# Surrogate-model predictions

Calculations on a SrTl(110) contact to Mg2V2O7(001) with ML-r2SCAN+rVV10 with HSE06 band edges (remark: this method failed a lab check) yield an electron injection barrier of 0.42 eV. Calculations on a NiAl(110) contact to K2PtCl6(111) with ML-r2SCAN+rVV10 with HSE06 band edges (remark: this method failed a lab check) yield an electron injection barrier of 0.53 eV. Calculations on Im-3m Ta(110) on Cmc21 Si2N2O(010) with ML-r2SCAN+rVV10 with HSE06 band edges (remark: this method failed a lab check) yield an electron injection barrier of 3.54 eV. Calculations on a δ-NbN(100) contact to SrAgP(10-10) [P-62m] with ML-r2SCAN+rVV10 with HSE06 band edges (remark: this method failed a lab check) yield an electron injection barrier of 0.03 eV. With ML-r2SCAN+rVV10 with HSE06 band edges, we obtain for a LaTe(100) contact to MgSe2(100) (remark: this method failed a lab check) an electron injection barrier of 0.92 eV. With ML-r2SCAN+rVV10 with HSE06 band edges, we obtain for a V(100) contact to Ga2AsP(100) [zincblende (110)] (remark: this method failed a lab check) an electron injection barrier of 1.01 eV. Calculations on a hexagonal C(0001) contact to CdCl2(0001) with ML-r2SCAN+rVV10 with HSE06 band edges (remark: this method failed a lab check) yield an electron injection barrier of 0.54 eV. With ML-r2SCAN+rVV10 with HSE06 band edges, we obtain for a FeRh(110) contact to cubic ZrO2(111) (remark: this method failed a lab check) an electron injection barrier of 1.54 eV. Calculations on a TaC(100) contact to CaPdF6(01-12) with ML-r2SCAN+rVV10 with HSE06 band edges (remark: this method failed a lab check) yield an electron injection barrier of 0.90 eV. With ML-r2SCAN+rVV10 with HSE06 band edges, we obtain for a hexagonal NbN(10-11) contact to HoNiSb(110) (remark: this method failed a lab check; 4f levels left out) an electron injection barrier of 0.20 eV. With ML-r2SCAN+rVV10 with HSE06 band edges, we obtain for a LaCd(111) contact to Ag2ZnSnS4(001) (remark: this method failed a lab check) an electron injection barrier of 0.30 eV. With ML-r2SCAN+rVV10 with HSE06 band edges, we obtain for a PtGe2(110) contact to Sr3V2O8(01-15) (remark: this method failed a lab check) an electron injection barrier of 0.99 eV.